ML estimates (not first-principles results)

the Al$_x$Ga$_{1-x}$As (x = 0.125)/AlAs$_{1-x}$Sb$_x$ (x = 0.5) heterojunction, strained to GaAs (110) was studied in ML-HSE06+SOC (remark: this method failed a lab check), where its VBM of Al$_{0.125}$Ga$_{0.875}$As relative to AlAs$_{0.5}$Sb$_{0.5}$ equals -0.32 eV.